Output of a DFT surrogate for materials that may not exist

At the ML model of a dielectric-dependent hybrid with spin–orbit coupling level, the PbHf0.5Ti0.5O3/lead metastannate interface on a (001) Ba0.5Sr0.5ZrO3 substrate (remark: this method failed a lab check) shows a conduction band offset of PbSnO3 with respect to PbHf0.5Ti0.5O3 of -0.49 eV.

According to ML-r2SCAN and HSE06, orthorhombic Y9PdPb6F41 in Immm has a static dielectric constant of 15.6.

According to ML-HSE06, orthorhombic ScAm2Sb3 in Immm has an estimated energy gap of 0.00 eV.

According to ML-r2SCAN and PBEsol+U, monoclinic K2YBiTe4 in P2/m has a static dielectric constant of 21.1.

At the ML-r2SCAN level, orthorhombic NaNbO3 in Cmcm shows an enthalpy of formation of -2.71 eV/atom.

According to ML-r2SCAN+rVV10, Ibam Ti6Ge5(010) on Pm-3m BaZrO3(100) (remark: this method failed a lab check) has a work of separation per unit area of 1.60 J m-2.

According to ML-r2SCAN, a (001)-oriented surface of tetragonal Ba3CaAg4 in P4/mmm has a work function φ of 2.55 eV.

According to an ML model of the study of a defect (r2SCAN, against HSE06's band edges), interstitial Sc in LaY3O6 in Ia-3 (remark: further charges may be stable) has a mid-gap defect formation energy in the most favourable chemical-potential limit of -1.18 eV.

At the ML-r2SCAN+rVV10 level, orthorhombic lead zirconate (011) deposited on tetragonal InGaAs2(001) [zincblende (100)] (remark: this method failed a lab check) shows a work of separation per unit area of 0.88 J m-2.

According to ML-r2SCAN, rhombohedral K4Pa3NpN8 in R-3m has an electronic dielectric constant of 6.05.

At the ML-r2SCAN, quasi-harmonic to first order level, tetragonal LaPd2VO6 in P4_2/nbc shows a mean linear thermal expansion coefficient at 300 K from r2SCAN of 5.3 ppm/°C.

At the ML-r2SCAN with HSE06 band edges level, Pb_Bi in hexagonal Bi3(TeO6)(InO3) in P6_3 (in the growth that favours it most) (remark: further charges may be stable) shows a formation energy with the Fermi level at midgap of 0.24 eV.